Approximate values from a learned model for possibly hypothetical materials (not first-principles results):

the In0.0625Al0.375Ga0.5625Sb/MgSeTe (37.5% Te) heterojunction (substrate: InP(001)) was studied in ML-HSE06+SOC (remark: this method failed a lab check), where its valence band discontinuity ΔEv (positive if higher in In0.0625Al0.375Ga0.5625Sb) equals 1.80 eV.
Within ML-r²SCAN with HSE06's shift, amorphous Si45Y25Ni19Zr11 oxide (remark: a learned potential made the glass; this method failed a lab check) is found to have an estimated Tauc gap of 5.36 eV.
Within ML-r²SCAN+rVV10 with HSE06 band edges, single-layer MoSi2N4/Pd (100) (remark: this method failed a lab check) is found to have an electron injection barrier of 0.50 eV.
Within ML-DFT (LDA), the (110) facet of Ba1 Mn1 in Pm-3m, cubic is found to have a work function Φ of 2.60 eV.
Ba2 C6 Mg1 N6 O6 in R-3, rhombohedral was studied in ML-DFT (r2SCAN), where its CBM effective mass equals 3.1 m₀.
Within ML-r²SCAN+D3, GeTeSe glass (atomic ratio Ge:Te:Se = 29:62:9) (remark: a learned potential made the glass) is found to have an energy of formation (E_form) of 0.04 eV per atom.
Si–Hf–O glass (25.3 at.% Si, 8 at.% Hf and 66.7 at.% O) was studied in ML-DFT (r2SCAN) (remark: a learned potential made the glass), where its static relative permittivity equals 5.69.
Nb4Ir2CN in P-3m1 was studied in ML-DFT (r2SCAN), where its B0 equals 275 GPa.
A Zr_La center in Bi1 Cu2 La1 O2 Se2 in P4mm, tetragonal was studied in ML-DD-RSH-CAM (remark: further charges may be stable), where its transition level ε(+/0) measured from the VBM equals 1.26 eV.
Within ML-DFT (r2SCAN), the (210) facet of Ag1 Ge6 Pd1 in Pm-3, cubic is found to have a work function Φ of 4.53 eV.
The (310) facet of Ba1 Ca4 O5 in I4, tetragonal was studied in ML-DFT (r2SCAN), where its ionization potential equals 3.77 eV.
the AlSb/AlAsP (37.5% P) heterojunction (substrate: InP(001)) was studied in ML-HSE06+SOC (remark: this method failed a lab check), where its conduction band discontinuity ΔEc (positive if higher in AlAs0.625P0.375) equals -0.42 eV.
Within ML-DFT (r2SCAN), Rh and Zn on each other's sites in La2ZnRhO6 in P21/c (charge: 0) is found to have an antisite pair formation energy (nearby sites) of 0.58 eV.
the a-SiO2/a-HfO2 interface with In–Lu oxide interlayer (cation ratio 75:25) was studied in ML-DFT (r2SCAN) (remark: a learned potential made the glass; this method failed a lab check; the HfO2 is largely crystalline), where its threshold-voltage change (ΔVTH) equals -0.159 V.
Within ML-DFT (r2SCAN), the (011) surface of La2SnN in Cccm is found to have a work function Φ of 2.70 eV.
F on Se's site in Ge8Se7S in P-1 (in the growth that favours it most) was studied in ML-r²SCAN+rVV10 with HSE06 band edges (remark: further charges may be stable), where its ΔHf (EF = E_VBM + Eg/2) equals 1.29 eV.